Task: estimate the ML-r²SCAN with HSE06 band edges result for a Se vacancy (V(Se)) in Ba3Ge4Se [P63mc] (remark: further charges may be stable).
Answer: acceptor ionization energy (0/−1) 1.40 eV

Task: estimate the ML-r²SCAN+rVV10 with HSE06 band edges result for Br on the S site (Br(S)) in barium disulfide [C2/c] (remark: further charges may be stable).
Answer: acceptor ionization energy (0/−1) 1.67 eV

Q: What does ML-r²SCAN with HSE06 band edges give for interstitial Ta in Ta2O3(TeO4)2 [C2/c] (remark: further charges may be stable)?
A: The acceptor ionization energy (0/−1) is 3.26 eV.

Task: estimate the ML-r²SCAN+rVV10 with HSE06 band edges result for Ta on the Mo site (Ta(Mo)) in molybdenum(IV) oxide [P63/mmc] (remark: further charges may be stable).
Answer: acceptor ionization energy (0/−1) 0.40 eV

Task: estimate the ML-r²SCAN with HSE06 band edges result for N on the O site (N(O)) in La2YMgO5Cl [P21/c] (remark: further charges may be stable).
Answer: acceptor ionization energy (0/−1) 2.13 eV

Task: estimate the ML-DD-RSH-CAM result for Mg on the Al site (Mg(Al)) in Al5As3S3 [Pmm2] (remark: further charges may be stable).
Answer: acceptor ionization energy (0/−1) 0.74 eV

Q: What does ML-r²SCAN+rVV10 with HSE06 band edges give for Ge on As's site in As2Se3 [C2/m] (remark: further charges may be stable)?
A: The acceptor ionization energy (0/−1) is 0.48 eV.

Task: estimate the ML-HSE06 hybrid DFT result for Mo on the Th site (Mo(Th)) in Pb5ThTi4O15 (lead thorium titanium oxide) [Cmm2] (remark: further charges may be stable).
Answer: acceptor ionization energy (0/−1) 2.41 eV

Task: estimate the ML-DD-RSH-CAM result for a S vacancy (V(S)) in magnesium sulphide [P3m1] (remark: further charges may be stable).
Answer: acceptor ionization energy (0/−1) 5.27 eV

Task: estimate the ML-HSE06 hybrid DFT result for a F self-interstitial (F(i)) in calcium difluoride [Pbcn] (remark: further charges may be stable).
Answer: acceptor ionization energy (0/−1) 2.20 eV

Q: What does ML-DD-RSH-CAM give for As on the Ge site (As(Ge)) in cadmium germanium diphosphide [I-42d] (remark: further charges may be stable)?
A: The acceptor ionization energy (0/−1) is 1.60 eV.

Q: What does ML-r²SCAN with HSE06 band edges give for B on the In site (B(In)) in CuZn2InS4 (copper zinc indium sulfide) [I-42m] (remark: further charges may be stable)?
A: The acceptor ionization energy (0/−1) is 2.10 eV.

Q: What does ML-r²SCAN+rVV10 with HSE06 band edges give for Mg on the Ag site (Mg(Ag)) in AgAuS3 (silver gold sulfide) [P21/c] (remark: further charges may be stable)?
A: The acceptor ionization energy (0/−1) is 1.46 eV.

Q: What does ML-r²SCAN+rVV10 with HSE06 band edges give for S on F's site in VOF3 [P21/c] (remark: further charges may be stable)?
A: The acceptor ionization energy (0/−1) is 4.41 eV.

Q: What does ML-HSE06 hybrid DFT give for a Zn vacancy (V(Zn)) in Ag2ZnSnSeS3 [P1] (remark: further charges may be stable)?
A: The acceptor ionization energy (0/−1) is 0.48 eV.

Task: estimate the ML-r²SCAN with HSE06 band edges result for a S vacancy (Vac(S)) in Al3V2AgAs2S4 [I-4] (remark: further charges may be stable).
Answer: acceptor ionization energy (0/−1) 1.02 eV

Task: estimate the ML-r²SCAN with HSE06 band edges result for Nb on the Zr site (Nb(Zr)) in BZO [I4/mcm] (remark: further charges may be stable).
Answer: acceptor ionization energy (0/−1) 4.30 eV

Q: What does ML-HSE06 hybrid DFT give for Cl on the S site (Cl(S)) in beryllium sulphide [F-43m] (remark: further charges may be stable)?
A: The acceptor ionization energy (0/−1) is 4.20 eV.

Q: What does ML-HSE06 hybrid DFT give for Sb on Ga's site in Ga10Sb6Se3S3 [Cm] (remark: further charges may be stable)?
A: The acceptor ionization energy (0/−1) is 1.06 eV.

Q: What does ML-r²SCAN with HSE06 band edges give for Al on the Zr site (Al(Zr)) in SrZr4(PO4)6 [R-3] (remark: further charges may be stable)?
A: The acceptor ionization energy (0/−1) is 1.71 eV.

Task: estimate the ML-HSE06 hybrid DFT result for Ba on Sc's site in BaScCuSe3 [Cmcm] (remark: further charges may be stable).
Answer: acceptor ionization energy (0/−1) 0.00 eV

Task: estimate the ML-HSE06 hybrid DFT result for N on the S site (N(S)) in ScPSe3S [P-1] (remark: further charges may be stable).
Answer: acceptor ionization energy (0/−1) 0.67 eV

Q: What does ML-r²SCAN with HSE06 band edges give for an O vacancy (V(O)) in Sn4P6N12O [I-43m] (remark: further charges may be stable)?
A: The acceptor ionization energy (0/−1) is 2.58 eV.

Q: What does ML-r²SCAN with HSE06 band edges give for Al on the Ge site (Al(Ge)) in Cs2Ge2S5 [C2/c] (remark: further charges may be stable)?
A: The acceptor ionization energy (0/−1) is 1.29 eV.